Machine-learning estimates, not calculations

{"compound": "tetragonal ZrSiSe(001) grown on cubic HfMo2(100)", "method": "ML-predicted r²SCAN+rVV10", "W_sep [J m-2]": 2.5}
{"compound": "trigonal SrSb2O6(11-20) grown on tetragonal La2Pd2O5(110)", "method": "ML-predicted r²SCAN+rVV10", "W_sep [J m-2]": 1.57}